Surrogate-model predictions

crystal & symmetry & system & theory & remark & transition level (2+/0) above Ev [eV] \\
\hline
zinc blende GaAs & F-43m, no. 216 & Se(As)–Li(i) pair & surrogate HSE06 & shallow levels aren't counted & 1.2 \\